Estimates from a network trained on simulations for known or invented materials (not first-principles results).

Crystal & Space group & System & Method & Remark & Result \\
\hline
yttrium disulfide & Pnma, no. 62 & P_S, growth conditions giving the lowest defect formation energy & ML-r2SCAN with HSE06 band edges & further charges may be stable & defect formation energy E^f for a mid-gap Fermi level 1.53 eV \\
Ir1 Sb1 Te1 & P2_13, no. 198 & F_Te, growth conditions giving the lowest defect formation energy & ML-r2SCAN with HSE06 band edges & further charges may be stable & defect formation energy E^f for a mid-gap Fermi level 2.17 eV \\
Cr1 S3 Sb1 Se1 & Pnma, no. 62 & Al_Sb, growth conditions giving the lowest defect formation energy & ML-r2SCAN with HSE06 band edges & further charges may be stable & defect formation energy E^f for a mid-gap Fermi level 0.93 eV \\
O5 Sc2 Sr2 & C2/m, no. 12 & H_i & an ML model of the study of a defect (r2SCAN, against HSE06's band edges) & further charges may be stable & defect formation energy (DFE) with EF at the center of the band gap, under defect-favoring growth conditions 0.76 eV \\
zinc telluride & - & I_Te, growth conditions giving the lowest defect formation energy & ML-r2SCAN+rVV10 with HSE06 band edges & further charges may be stable & defect formation energy E^f for a mid-gap Fermi level 0.70 eV \\
ErSb2O4Cl & P4/mmm & Cl vacancy, in the growth that favours it most & ML-r2SCAN with HSE06 band edges & further charges may be stable & defect formation energy E^f for a mid-gap Fermi level -0.37 eV \\
BaHf(PO4)2 & C2/m & Ni on Hf's site, in the growth that favours it most & ML-r2SCAN with HSE06 band edges & further charges may be stable & defect formation energy E^f for a mid-gap Fermi level 0.24 eV \\
Hf1 O5 Sc2 & Cmc2_1, no. 36 & Mn_Hf & an ML model of the study of a defect (r2SCAN, against HSE06's band edges) & further charges may be stable & defect formation energy (DFE) with EF at the center of the band gap, under defect-favoring growth conditions 1.06 eV \\
Ni2 Pt1 Rb2 S4 & Fmmm, no. 69 & V_S, growth conditions giving the lowest defect formation energy & ML-r2SCAN with HSE06 band edges & further charges may be stable & defect formation energy E^f for a mid-gap Fermi level 1.42 eV \\
Bi2 O1 S2 & P4/nmm, no. 129 & Mg_i & an ML model of the study of a defect (r2SCAN+rVV10, against HSE06's band edges) & further charges may be stable & defect formation energy (DFE) with EF at the center of the band gap, under defect-favoring growth conditions 1.36 eV \\
MgZn2S3 & Cc & Sc on Mg's site, in the growth that favours it most & ML-r2SCAN with HSE06 band edges & further charges may be stable & defect formation energy E^f for a mid-gap Fermi level 0.50 eV \\
Mg5CdS6 & C2/m & interstitial Mg, in the growth that favours it most & ML-r2SCAN with HSE06 band edges & further charges may be stable & defect formation energy E^f for a mid-gap Fermi level 2.82 eV \\
Zn3Mo2O9 & P21/m & interstitial H & an ML model of the study of a defect (r2SCAN, against HSE06's band edges, with one trapped carrier's self-interaction removed) & further charges may be stable & defect formation energy (DFE) with EF at the center of the band gap, under defect-favoring growth conditions 0.54 eV \\
diantimony trisulfide & P-1, no. 2 & Sn_Sb, growth conditions giving the lowest defect formation energy & ML-r2SCAN+rVV10 with HSE06 band edges & further charges may be stable & defect formation energy E^f for a mid-gap Fermi level 0.75 eV \\
Ba2 Ga1 Sc1 Te5 & Cmc2_1, no. 36 & Sc_Ga, growth conditions giving the lowest defect formation energy & ML-r2SCAN+rVV10 with HSE06 band edges & further charges may be stable & defect formation energy E^f for a mid-gap Fermi level 0.34 eV \\
RbLiPaS3 & Cmcm & interstitial Ge, in the growth that favours it most & ML-r2SCAN+rVV10 with HSE06 band edges & further charges may be stable & defect formation energy E^f for a mid-gap Fermi level 2.15 eV \\
gallium mononitride & P6_3mc, no. 186 & Sn_Ga & an ML model of the study of a defect (r2SCAN, against HSE06's band edges) & further charges may be stable & defect formation energy (DFE) with EF at the center of the band gap, under defect-favoring growth conditions 1.30 eV \\
As1 Ga2 Sb1 & I-42d, no. 122 & C_i, growth conditions giving the lowest defect formation energy & ML-r2SCAN+rVV10 with HSE06 band edges & further charges may be stable & defect formation energy E^f for a mid-gap Fermi level 4.12 eV \\
Cs2 Se4 Sn1 Zn1 & Pmn2_1, no. 31 & H_i, growth conditions giving the lowest defect formation energy & ML-r2SCAN+rVV10 with HSE06 band edges & further charges may be stable & defect formation energy E^f for a mid-gap Fermi level 1.44 eV \\
Hg1 Se3 Zn2 & Cc, no. 9 & Tm_Hg, growth conditions giving the lowest defect formation energy & ML-r2SCAN+rVV10 with HSE06 band edges & further charges may be stable & defect formation energy E^f for a mid-gap Fermi level 1.09 eV \\
Ba1 Cu2 Ge1 S4 & P3_121, no. 152 & As_Ge, growth conditions giving the lowest defect formation energy & ML-r2SCAN with HSE06 band edges & further charges may be stable & defect formation energy E^f for a mid-gap Fermi level 1.10 eV \\
Ba1 O12 Sr3 Ti4 & I4mm, no. 107 & H_i & an ML model of the study of a defect (r2SCAN, against HSE06's band edges) & further charges may be stable & defect formation energy (DFE) with EF at the center of the band gap, under defect-favoring growth conditions 0.38 eV \\
Al1 Ga2 N3 & Imm2, no. 44 & Si_Ga, growth conditions giving the lowest defect formation energy & ML-r2SCAN with HSE06 band edges & further charges may be stable & defect formation energy E^f for a mid-gap Fermi level -0.54 eV \\
sodium aluminum dioxide & Ia-3d, no. 230 & V_Na, growth conditions giving the lowest defect formation energy & ML-r2SCAN with HSE06 band edges & further charges may be stable & defect formation energy E^f for a mid-gap Fermi level 0.55 eV \\